The (310) surface of Y$_{12}$Ni$_{6}$Te (Im$\bar{3}$) was studied in ML-r2SCAN, where its r²SCAN adsorption energy of S equals -3.88 eV.

Within ML-r2SCAN, the (311) surface of Ta$_{7}$WGe$_{16}$ (P222) is found to have a r²SCAN adsorption energy of OOH of 2.23 eV.

The (111) surface of CaNiFe$_{6}$ (Fm$\bar{3}$m) was studied in ML-RPBE, where its ΔE_H (RPBE) equals -0.55 eV.

Within ML-r2SCAN, the (11$\bar{1}$) surface of FeNiAs (Pm) is found to have a r²SCAN adsorption energy of H of -0.62 eV.